Predictions of a model fitted to DFT for real and hypothetical materials (not first-principles results)

Ag₄SO₄ (I4̄, #82) / ML-HSEsol / estimated energy gap: 0.38 eV
C15 NdPt₂(110)/monoclinic Ga₂O₃(100) / ML-r²SCAN+rVV10 (remark: this method failed a lab check) / work of separation W_sep: 1.53 J m⁻²
Y₂Zr₅CoP₈ (yttrium zirconium cobalt phosphide) (P3m1, #156) / ML-r2SCAN / estimated energy gap: 0.00 eV
Lu-Ni-Al compound Lu₂Ni₉Al (Cmmm, #65) / ML-r2SCAN / shear modulus μ: 80 GPa
GaOBr (P2₁/c, #14) / ML-r2SCAN / average electron effective mass: 0.37 m0
Y₂O₂(O₂) (C2/m, #12), Cl replacing O / ML-r²SCAN with HSE06 band edges (remark: further charges may be stable) / ε(1+/0) − Ev: 2.20 eV
Nb₅NiS₃ (niobium nickel sulfide) (P6₃/mcm, #193), (101̄0) surface / ML-r2SCAN / specific surface energy: 1.27 J m⁻²
amorphous Ge43Ga6Se51 / an ML model of a learned potential / mass density ρm: 4.69 g/cc
BaNd2S4 (I-42d), at 300 K / ML-r²SCAN+rVV10 / isotope-pure lattice thermal conductivity (LTC): 1.84 W/(m·K)
a-Bi₂₇.₈Y₁₅.₆O₃₉.₆N₁₇ / ML-r²SCAN+rVV10 (remark: a learned potential made the glass) / material density: 7.18 g/cc
NaSnPbBr₅ (sodium tin lead bromide) (R3c, #161) / ML-r²SCAN and r²SCAN+rVV10 / electronic contribution to the dielectric constant: 4.17
LaRh₂PdB (lanthanum rhodium palladium boride) (P4/mmm, #123) / ML-r2SCAN / enthalpy of formation: -0.70 eV/atom
Te₄H₁₆I₄N₂O₂Pb (001) (P2₁/c, #14), from the bulk band edges / ML-HSE06 / VBM depth below vacuum: 5.54 eV
UZr2C3 (Cmmm), Zr and U on each other's sites, charge: 0 / ML-r2SCAN / E_f (close antisite pair): 0.03 eV
CdAl₄As₄S (114̄) (Cm, #8) / ML-r2SCAN / specific surface energy: 0.73 J m⁻²
In₇Sb₇Te₂Se (P2, #3) / ML-r2SCAN / shear modulus μ: 16.8 GPa